Machine-learning estimates, not calculations

bromellite (BeO), defect pair of Si replacing Be and Zn replacing Be
functional: ML-estimated hybrid DFT (HSE06)
remark: shallow levels aren't counted
ε(0/-2) − Ev: 8.12 eV

hafnon (HfSiO4), defect pair of Al replacing Si and Mn in an interstitial position
functional: surrogate hybrid DFT (HSE06)
remark: shallow levels aren't counted
ε(+3/+2) − Ev: 1.64 eV